Q: What does ML-DFT-r2SCAN give for La₆B₆O₁₈ in Pm?
A: The electron polaron binding energy is 314 meV.

Q: What does ML-DFT-r2SCAN give for Zr7Sc3Cu21Te7Se26 in P-4?
A: The electron polaron binding energy is 14 meV.